According to ML-hybrid DFT (HSE06), an AgPO₃NH₃(101) slab (No. 2) (from the bulk band edges) has an ionization potential of 6.65 eV.
According to ML-hybrid DFT (HSE06), a KNa₂PSe₄(010) slab (No. 71) (from the bulk band edges) has an ionization potential of 5.32 eV.
At the ML-hybrid DFT (HSE06) level, the (110) surface of Ni2CdSiTe4 (I-42m) (from the bulk band edges) shows an ionization potential of 5.41 eV.
According to ML-DFT (r2SCAN), a langbeinite-type K₂Zn₂Be₃F₁₂(100) slab (from the bulk band edges) has an ionization potential of 8.26 eV.